Q: What does ML-r2SCAN meta-GGA give for Al2Zn2CoSbO9 (space group Pbam)?
A: The energy of the lowest non-ferromagnetic order relative to the ferromagnetic state is -9 meV per magnetic atom.

Task: estimate the ML-r2SCAN meta-GGA result for NiTi6N4 (space group I4/mmm).
Answer: energy of the lowest non-ferromagnetic order relative to the ferromagnetic state -2 meV per magnetic atom

Task: estimate the ML-r2SCAN meta-GGA result for K3Na2Sc3Mn5Fe2O20 (space group P21/c).
Answer: energy of the lowest non-ferromagnetic order relative to the ferromagnetic state -80 meV per magnetic atom

Task: estimate the ML-r2SCAN+U result for AgTiVO5 (space group F-43m).
Answer: energy of the lowest non-ferromagnetic order relative to the ferromagnetic state -1 meV per magnetic atom

Q: What does ML-r2SCAN meta-GGA give for SrTiCu2H6 (space group Amm2)?
A: The energy of the lowest non-ferromagnetic order relative to the ferromagnetic state is -12 meV per magnetic atom.

Q: What does ML-r2SCAN meta-GGA give for Hf8Tc3Ni5 (space group Pm-3m)?
A: The energy of the lowest non-ferromagnetic order relative to the ferromagnetic state is -2 meV per magnetic atom.

Task: estimate the ML-r2SCAN meta-GGA result for CsUO2(NO3)3 (space group R-3c).
Answer: energy of the lowest non-ferromagnetic order relative to the ferromagnetic state 0 meV per magnetic atom

Q: What does ML-PBE0 give for BaSrZr3RuF20 (space group P1)?
A: The energy of the lowest non-ferromagnetic order relative to the ferromagnetic state is 1 meV per magnetic atom.